trigonal CaSiWO6(2-1-13) slab (space group P312), from the bulk band edges / ML-r²SCAN / ionization potential (IP): 7.98 eV
Ca2GeS4 (space group Pnma), (100) surface, from the bulk band edges / ML-HSE06 / ionization potential (IP): 7.36 eV
orthorhombic barium aluminate (BaAl2O4) (space group Ama2), (120) surface plane, from the bulk band edges / ML-r²SCAN / ionization potential (IP): 6.35 eV
orthorhombic TlCeF5(123) slab (space group Immm), from the bulk band edges / ML-HSE06 / ionization potential (IP): 8.38 eV
monoclinic Rb2HgI4(10-1) slab (space group P2_1/m), from the bulk band edges / ML-HSE06 / ionization potential (IP): 5.81 eV
monoclinic tin(II) monofluorophosphate (SnPO3F) (space group P2_1/c), (010) surface plane, from the bulk band edges / ML-HSE06 / ionization potential (IP): 6.99 eV
monoclinic NaSnO(AsO4) (space group C2/c), (100) surface plane, from the bulk band edges / ML-HSE06 / ionization potential (IP): 8.42 eV
cubic Ca2CrTaO6(111) slab (space group Fm-3m), from the bulk band edges / ML-HSE06 / ionization potential (IP): 4.88 eV
tetragonal AgHg2AlS4(112) slab (space group I-42m), from the bulk band edges / ML-HSE06 / ionization potential (IP): 6.66 eV
monoclinic LaSc3Se6(110) slab (space group P2/m), from the bulk band edges / ML-r²SCAN / ionization potential (IP): 5.74 eV
tetragonal scandium arsenate (ScAsO4) (space group I4_1/amd), (110) surface plane, from the bulk band edges / ML-r²SCAN / ionization potential (IP): 8.57 eV
triclinic Y3SrO7(102) slab (space group P-1), from the bulk band edges / ML-r²SCAN / ionization potential (IP): 5.27 eV
orthorhombic KCdZrF7(110) slab (space group Cmcm), from the bulk band edges / ML-r²SCAN / ionization potential (IP): 8.67 eV
hexagonal YSb3TeAs2S6(11-21) slab (space group P-62m), from the bulk band edges / ML-HSE06 / ionization potential (IP): 5.28 eV
monoclinic lanthanum pentaphosphide (LaP5) (space group P2_1/m), (100) surface plane, from the bulk band edges / ML-r²SCAN / ionization potential (IP): 4.01 eV
monoclinic SrGe(PO4)2(101) slab (space group C2/m), from the bulk band edges / ML-r²SCAN / ionization potential (IP): 8.05 eV
trigonal Ba3H2Si2O6(0001) slab (space group P3), from the bulk band edges / ML-r2SCAN+U / ionization potential (IP): 4.37 eV
Y2GeO5 (space group P21/c), (100) surface, from the bulk band edges / ML-HSE06 / ionization potential (IP): 7.00 eV
trigonal WOS(0001) slab (space group P-3m1), from the bulk band edges / ML-r2SCAN+rVV10 / ionization potential (IP): 5.59 eV
C7H6Br2N4Zn (space group P21/c), (010) surface, from the bulk band edges / ML-r2SCAN+rVV10 / ionization potential (IP): 6.70 eV
monoclinic La3NiO7(001) slab (space group P2_1/m), from the bulk band edges / ML-r2SCAN+U / ionization potential (IP): 5.48 eV
monoclinic Mn2VSbO6(101) slab (space group P2_1/c), from the bulk band edges / ML-r2SCAN+U / ionization potential (IP): 5.24 eV
hexagonal La3BeAlO7(11-20) slab (space group P6_3), from the bulk band edges / ML-HSE06 / ionization potential (IP): 4.87 eV
monoclinic Ca2MgTeO6(10-1) slab (space group P2_1/c), from the bulk band edges / ML-r²SCAN / ionization potential (IP): 7.07 eV